Surrogate-model predictions

formula & functional & remark & work of separation [J/m²] \\
\hline
P4/mmm NbIr(101)/R-3m PtCoO2(0001) interface & surrogate r²SCAN+rVV10 & - & 6.71 \\
MnP-structured NiSi(111)/La(001) interface & surrogate r²SCAN+rVV10 & this method has passed no lab check, and failed one on pairs that react & 2.92 \\
Im-3m Cs(100)/I-42d MgSiAs2(101) interface & surrogate r²SCAN+rVV10 & this method failed a lab check: work of separation & 1.06 \\
Imma BaAg2(011)/P21/m MoTe2(001) interface & surrogate r²SCAN+rVV10 & - & 0.89 \\
Pm-3m ZrRu(100)/P-6m2 MoP(10-11) interface & surrogate r²SCAN+rVV10 & - & 4.09 \\
Fdd2 Y3Ge5(011)/Ibam SiS2(110) interface & surrogate r²SCAN+rVV10 & this method failed a lab check: work of separation & 0.46 \\
Pm-3m HfIr3(111) on P-3m1 SrMg2N2(0001) & surrogate r²SCAN+rVV10 & this method failed a lab check: work of separation & 1.87 \\
Na(110) on Ta-ended Ta2N(10−11) (ε-Fe2N structure) & surrogate r²SCAN+rVV10 & this method has passed no lab check, and failed one on pairs that react & 1.59 \\
P63/mmc NiAs(10-10)/P63/mmc CuS(0001) interface & surrogate r²SCAN+rVV10 & - & 1.09 \\
P213 CoSi(100)/I4/mcm Ta2B(211) interface & surrogate r²SCAN+rVV10 & - & 4.5 \\
wurtzite-structured BeO(10−10)/La(111) interface & surrogate r²SCAN+rVV10 & this method failed a lab check: a work of adhesion's change between two substrates & 0.85 \\
P-3m1 Ta2C(0001)/P63/mmc C(0001) interface & surrogate r²SCAN+rVV10 & - & 1.16 \\
Cu(001) on ReB2(11−20) (rhenium diboride structure) & surrogate r²SCAN+rVV10 & this method has passed no lab check, and failed one on pairs that react & 3.95 \\
HfO2(001) (baddeleyite type)/Au(111) interface & surrogate r²SCAN+rVV10 & this method failed a lab check: a work of adhesion's change between two substrates & 0.83 \\
Cmce Ga(001)/Im-3m K(110) interface & surrogate r²SCAN+rVV10 & - & 1.09 \\
P4/mmm CoPt(101)/P63/mmc BaAgSb(10-10) interface & surrogate r²SCAN+rVV10 & this method failed a lab check: work of separation & 1.58 \\